Surrogate-model predictions

## wurtzite gallium nitride, Ca_Ga-Zr_Ga pair
surrogate DFT-HSE06 results
binding energy (positive if they attract) (Ca_Ga(0) + Zr_Ga(+1) → Ca_Ga–Zr_Ga(+1)): 0.22 eV

## 4H-silicon carbide, P_Si-Ta_Si pair
estimated DFT-HSE06 results
binding energy (positive if they attract) (P_Si(+1) + Ta_Si(0) → P_Si–Ta_Si(+1)): 0.15 eV

## diamond cubic Si [Fd-3m], interstitial F next to interstitial Si
estimated DFT-HSE06 results
binding energy (positive if they attract) (between neutral defects): 2.1 eV

## monoclinic zirconia [P2₁/c], Sn_Zr-Zn_Zr pair
ML-predicted DFT-HSE06 results
binding energy (positive if they attract) (Sn_Zr(-2) + Zn_Zr(-2) → Sn_Zr–Zn_Zr(-4)): -0.31 eV

## zinc-blende gallium arsenide [F4̄3m], W_Ga-Cᵢ pair
ML-estimated DFT-HSE06 results
binding energy (positive if they attract) (between neutral defects): 1.25 eV